Rough figures, taken from calculations and perturbed at random.

Evaluating the unrelaxed work of separation for the Mn3Ta–a-Al2O3 interface (remark: a learned potential made the glass) with approximate r2SCAN meta-GGA gives 2.89 J m-2.
Using approximate r2SCAN meta-GGA, we find that the unrelaxed work of separation for the crystalline HfTi–a-Al2O3 interface, interfacial oxygen 2 nm⁻² (remark: a learned potential made the glass) is about 3.6 J m-2.
Approximate r2SCAN+rVV10 with HSE06 band edges puts the barrier height for holes going from ZrSe2 to MoSeS for a vertical MoSeS/ZrSe2 heterostructure of monolayers (remark: this method failed a lab check: barrier for holes) at about 0.17 eV.
With approximate HSE06 hybrid DFT, the pairing energy (neutral pair from neutral constituents, positive = bound) for germanium-site aluminum next to a hydrogen interstitial in rutile GeO2 is 3.9 eV.
Note on In0.125Al0.625Ga0.25N/GaN on GaN(0001): barrier height for electrons going from In0.125Al0.625Ga0.25N to GaN with approximate HSE06 + spin-orbit coupling is about -0.6 eV.
In the approximate HSE06 + spin-orbit coupling description of the interface of CdSTe (12.5% Te) with Zn0.25Cd0.75S0.25Se0.75 (substrate: InP(001)), the barrier height for holes going from CdS0.875Te0.125 to Zn0.25Cd0.75S0.25Se0.75 is about -0.04 eV.
Note that the approximate r2SCAN meta-GGA grain boundary segregation energy per defect for the Σ3(112) GB in Mo with one vacancy at the large-volume site and one at the small-volume site, in a 4× supercell is about -0.26 eV.
The approximate HSE06 hybrid DFT value of the pairing energy (neutral pair from neutral constituents, positive = bound) for sulfur-site fluorine next to molybdenum-site titanium in 2H-MoS2 is 1.31 eV.
According to approximate r2SCAN meta-GGA, the unrelaxed work of separation for the largely disordered Be3Nb–a-ZrO2 interface (remark: a learned potential made the glass) equals 3.5 J m-2.
The short answer is that the approximate r2SCAN meta-GGA lowest energy found relative to the nearest-neighbour configuration for defects 4.33 Å apart in charge state +2 for Cl on O's site next to Si on Al's site in α-Al2O3 (R-3c) is about 0.1 eV.
In approximate HSE06 hybrid DFT, the pairing energy (neutral pair from neutral constituents, positive = bound) associated with silicon-site germanium next to silicon-site titanium in 4H-SiC (P6_3mc, hexagonal) is about -0.43 eV.
The approximate r2SCAN+rVV10 number for the work of separation of tetragonal Ag2BaGeS4(001) deposited on cubic BaSe(100) is about 0.4 J m-2.
